Si78Sr22 glass (mass density 2.528 g cm⁻³) by ML-r2SCAN+rVV10 (remark: a learned potential made the glass) -> energy of formation -0.07 eV per atom
Fe81B16P3 glass by ML-r2SCAN (remark: a learned potential made the glass) -> energy of formation 0.02 eV per atom
Se56Te38As6 glass by ML-r2SCAN+rVV10 (remark: a learned potential made the glass) -> energy of formation 0.09 eV per atom
ZnO-Ga2O3-GeO2 glass (molar ratio 81.5:8.7:9.8) by ML-r2SCAN+rVV10 (remark: a learned potential made the glass) -> energy of formation -1.66 eV per atom
amorphous Co61Fe24P15 by ML-r2SCAN (remark: a learned potential made the glass) -> energy of formation -0.07 eV per atom
Ca0.44Zr0.33Si0.23O0.93N0.42 glass by ML-r2SCAN+rVV10 (remark: a learned potential made the glass) -> energy of formation -2.75 eV per atom
GeO2-Al2O3-TeO2 glass (molar ratio 63.3:13:23.7) by ML-r2SCAN+rVV10 (remark: a learned potential made the glass) -> energy of formation -1.88 eV per atom
SiO2-Ga2O3-ZnO glass (molar ratio 80:11.1:8.9) by ML-r2SCAN+rVV10 (remark: a learned potential made the glass) -> energy of formation -2.68 eV per atom